A fitted model's guesses for real and hypothetical materials.

When KPt2Sn [#59] is calculated with ML-r2SCAN, the estimated bandgap energy is 0.0 eV. We ran ML-r²SCAN+rVV10 on C5H6CdCl3N3O2 [#15] and found that its hole effective mass mh* is 5 m_0. We ran ML-r²SCAN with hybrid band edges on an InGaAs2 channel with an a-Si0.7Mg0.3O1.03N0.44 dielectric (remark: a learned potential made the glass; this method failed a lab check) and found that its conduction-band offset (insulator minus the semiconductor) is 3.6 eV. When arsenic replacing sulfur in BS2 [#14] is calculated with ML-r²SCAN+rVV10 with HSE06 band edges (remark: further charges may be stable), the trap level Et − Ev (1+/0) is 0.5 eV. When CaCd2P2(0001) on top of BaB2O4(11-20) is calculated with ML-r²SCAN+rVV10 with HSE06 band edges, the valence-band offset (film minus the substrate) is 3.7 eV. When AlAs0.625Sb0.375/In0.0625Ga0.9375As on In0.875Al0.125As(001) is calculated with ML-HSE06 + spin-orbit coupling (remark: this method failed a lab check), the conduction-band offset (second layer minus the first layer) is -0.7 eV. When Ge(SO4)2 [#12] is calculated with ML-r²SCAN+U+rVV10, the electron band mass is 0.8 m_0. When a hydrogen interstitial in Na9HfSn2GeAu3O14 [#2] is calculated with ML-HSE06 (remark: further charges may be stable), the trap level Et − Ev (1+/0) is 2.1 eV. We ran ML-r2SCAN on the (010) surface of Ba3Mg2CdZn3Sb6 [Cm] and found that its surface energy γ is 0.6 J/m². We ran ML-r2SCAN on Pt3Sn (021) [#62] and found that its work function Φ is 5.1 eV. When the β-Al1.25In0.5Ga0.25O3/β-(Al0.25Ga0.75)2O3 interface on a (010) β-Al0.25Ga1.75O3 substrate is calculated with an ML model of a dielectric-dependent hybrid + spin-orbit coupling (remark: this method failed a lab check), the valence-band offset (first layer minus the second layer) is -0.2 eV. We ran an ML model of a dielectric-dependent hybrid + spin-orbit coupling on the PbTiO3/PbGeO3 interface on a (001) BiAl0.25Sc0.75O3 substrate (remark: this method failed a lab check) and found that its conduction-band offset (second layer minus the first layer) is -1.8 eV.